Approximate values from a learned model for real and hypothetical materials

ML-r2SCAN meta-GGA predicts that Ti11IrSi24 (01-12) in R-3m has a work function φ of 4.32 eV.
ML-r2SCAN meta-GGA predicts that Ac3Y3Zn3Co2Rh2 (2-1-12) in P31m has a work function φ of 2.92 eV.